{"formula": "monoclinic GeB4O7", "sg": "P2/c, No. 13", "case": "(111) facet, from the bulk band edges", "xc": "ML-r²SCAN", "ionization potential (IP) [eV]": 6.82}
{"formula": "Ac(SH)3", "sg": "P63/m", "case": "(11-20) surface, from the bulk band edges", "xc": "ML-r²SCAN", "ionization potential (IP) [eV]": 5.73}
{"formula": "Fe2Si4Mo3O20", "sg": "R3", "case": "(0001) surface, from the bulk band edges", "xc": "ML-r²SCAN+U", "ionization potential (IP) [eV]": 9.00}
{"formula": "monoclinic RaCaCrF7", "sg": "P2/c, No. 13", "case": "(111) facet, from the bulk band edges", "xc": "ML-r²SCAN+U", "ionization potential (IP) [eV]": 7.06}
{"formula": "tetragonal BaAg2O2", "sg": "I41/amd, No. 141", "case": "(101) facet, from the bulk band edges", "xc": "ML-HSE", "ionization potential (IP) [eV]": 4.23}
{"formula": "Mg2Pt3O8", "sg": "R-3m", "case": "(0001) surface, from the bulk band edges", "xc": "ML-r²SCAN", "ionization potential (IP) [eV]": 5.26}
{"formula": "tetragonal Cs2MgF6", "sg": "I4/mmm, No. 139", "case": "(101) facet, from the bulk band edges", "xc": "ML-HSE", "ionization potential (IP) [eV]": 8.92}
{"formula": "HgTe", "sg": "P3221", "case": "(10-10) surface, from the bulk band edges", "xc": "ML-r²SCAN+rVV10", "ionization potential (IP) [eV]": 5.01}
{"formula": "rhombohedral EuMg(CO3)2", "sg": "R-3, No. 148", "case": "(02-21) facet, from the bulk band edges", "xc": "ML-r²SCAN", "ionization potential (IP) [eV]": 3.41}
{"formula": "monoclinic Os2As3P", "sg": "Pm, No. 6", "case": "(210) facet, from the bulk band edges", "xc": "ML-r²SCAN", "ionization potential (IP) [eV]": 5.21}
{"formula": "rhombohedral Sr3ZnO4", "sg": "R-3c, No. 167", "case": "(10-11) facet, from the bulk band edges", "xc": "ML-r²SCAN", "ionization potential (IP) [eV]": 4.03}
{"formula": "Li3La2(BO3)3", "sg": "Amm2", "case": "(010) surface, from the bulk band edges", "xc": "ML-r²SCAN", "ionization potential (IP) [eV]": 5.49}